Machine-learning estimates, not calculations

## c-Si, nearest-neighbour pair of an interstitial Co atom and the Sc-on-Si substitution
estimated HSE06 results
remark: shallow levels aren't counted
location of ε(+1/0) above the valence band edge: 0.09 eV

## 4H-SiC, N_C-Pt_C complex
ML-estimated HSE06 results
remark: shallow levels aren't counted
transition level for +3/+2 relative to the VBM: 0.3 eV